Q: What does ML-r²SCAN+rVV10 give for amorphous ZnO–Ga2O3 (91.9 mol% ZnO, 8.1 mol% Ga2O3) (remark: a learned potential made the glass)?
A: The modulus of elasticity is 89 GPa.

Task: estimate the ML-r²SCAN with HSE06 band edges result for ZrSi on AlGaN2(0001) (remark: this method failed a lab check).
Answer: barrier height ΦBn 1.42 eV

Task: estimate the ML-r2SCAN meta-GGA result for In4C4PH12ClF12 in Cm.
Answer: B0 42.1 GPa

Q: What does ML-r²SCAN+rVV10 give for SrAlF5 in C2/c?
A: The effective hole mass is 9.1 mₑ.

Task: estimate the ML-r2SCAN meta-GGA result for Fr2NaScF6 in Fm-3m.
Answer: formation energy -3.54 eV atom⁻¹

Q: What does ML-r²SCAN+rVV10 give for Sr(001) in contact with MgAl2O4(001) (remark: this method failed a lab check)?
A: The interfacial work of separation is 0.55 J m-2.

Q: What does ML-r2SCAN meta-GGA give for Mn6Al5Ge in Cmmm?
A: The estimated energy gap is 0.00 eV.

Task: estimate the ML-r²SCAN+rVV10 result for ZnGa2O4(100) on top of CaMg2Bi2(0001) (remark: this method failed a lab check).
Answer: interfacial work of separation 1.82 J m-2

Q: What does ML-r²SCAN+U and HSE06 give for NiVS3 in P-1?
A: The total (electronic + ionic) dielectric constant is 19.3.

Task: estimate the ML-r2SCAN meta-GGA result for KTcF5 in C2/c.
Answer: electron band mass 4.6 mₑ

Task: estimate the ML-r2SCAN meta-GGA result for La5Mn2Co4Ir6 in Fmmm.
Answer: formation energy -0.46 eV atom⁻¹

Task: estimate the ML-r²SCAN+rVV10 with HSE06 band edges result for a NaBiO3(0001)/BaTe2(100) stack.
Answer: valence-band edge of the film above that of the substrate -3.26 eV